ML-r2SCAN meta-GGA gives La2Cu2O5 (Pbam) a mean sound speed of 3.30 km/s.

ML-r2SCAN meta-GGA predicts that SrScO2F (P21/m) (at 300 K) has a tunnelling percent of conductivity of 8.2.

ML-r2SCAN meta-GGA predicts that GaPt4Zn5 (C2/m, No. 12) has a states at Fermi level with spin-orbit coupling of 0.267 per eV per atom.

ML-r2SCAN with HSE06 band edges gives a nitrogen atom occupying an oxygen lattice site in CaO (Fm-3m, No. 225) (in the growth that favours it most) (remark: further charges may be stable) a formation energy with Fermi level at valence band top (charge +1) of 0.09 eV.